ML-r2SCAN gives TiO(SO3) (C2/m) an electronic permittivity of 4.47.

ML-r2SCAN predicts that BaCaSbH$_{2}$C$_{3}$S$_{3}$ (P$\bar{1}$) has a mean electron mass of 0.85 m_e.

ML-r2SCAN predicts that Ba2Ca3Al5Sn (P-6m2) has an estimated band gap of 0.00 eV.

ML-DD-RSH-CAM gives Ge on Bi's site in BiI3 (P-31m) (remark: further charges may be stable) a transition level above valence band (0/-1) of 1.19 eV.

ML-PBEsol + spin-orbit coupling gives IrAg7 (Fm-3m) a phonon-limited resistivity at 300 K of 6.9 μΩ cm.

ML-r2SCAN+rVV10 with HSE06 band edges predicts that CuAu(101) bonded to polar orthorhombic hafnia-type HfO$_{2}$(100) has an electron barrier of 2.03 eV.

an ML model of a dielectric-dependent hybrid + spin-orbit coupling gives the interface of β-(Al$_{x}$Ga$_{1-x}$)$_{2}$O$_{3}$ (x = 0.375) with β-(In$_{x}$Ga$_{1-x}$)$_{2}$O$_{3}$ (x = 0.125) (substrate: β-Al$_{0.5}$Ga$_{1.5}$O$_{3}$(001)) (remark: this method failed a lab check) a hole barrier from the first layer into the second of -0.10 eV.

ML-r2SCAN+rVV10 with HSE06 band edges predicts that P-3m1 La2O2Se(0001) on P3221 SiO2(10-10) has a valence offset (film less substrate) of 2.94 eV.

ML-r2SCAN+rVV10 predicts that cesium selenide(0001) (P6$_{3}$/mmc) has an ionization energy of 2.25 eV.

ML-r2SCAN gives Cs4K2Cr9O30 (Cccm) an energy of formation of -1.99 eV/atom.

ML-r2SCAN+rVV10 gives a neutral Se vacancy in InMnTeSe (P-6m2) (Se-rich) a defect formation energy of 2.57 eV.

ML-r2SCAN gives a neutral Pd vacancy (VPd) in NdSn2Pd9 (No. 38) (Pd-rich) a defect formation energy of 0.73 eV.

ML-r2SCAN with HSE06 band edges predicts that Mo$_{2}$S$_{3}$ on diamond(001) (remark: this method failed a lab check) has an electron barrier of 3.91 eV.

ML-r2SCAN+rVV10 gives P6$_{3}$mc InN(0001)B on top of Fm$\bar{3}$m ZrO$_{2}$(111) (remark: this method failed a lab check) a work of separation of 1.56 J/m².

ML-r2SCAN+rVV10 with HSE06 band edges gives Pm$\bar{3}$m ErMg(110) on top of Cmc2$_{1}$ Si$_{2}$N$_{2}$O(100) (remark: this method failed a lab check; 4f levels left out) an electron barrier of 3.11 eV.

ML-r2SCAN gives a NiZr/Al$_{2}$O$_{3}$ stack, with 4.5 interfacial O atoms per nm² (remark: a learned potential made the glass) a unrelaxed work of separation of 3.07 J/m².